Machine-learning estimates, not calculations

When the titanium–vacancy pair moving on the zinc sublattice in zinc-blende ZnS (F-43m, cubic) (neutral) is calculated with ML-estimated HSE06 hybrid DFT, the migration barrier is 1.54 eV.

When the strontium–vacancy pair moving on the carbon sublattice in 3C-SiC (F-43m, cubic) (-4 charge state) is calculated with surrogate r2SCAN meta-GGA, the migration barrier is 4.37 eV.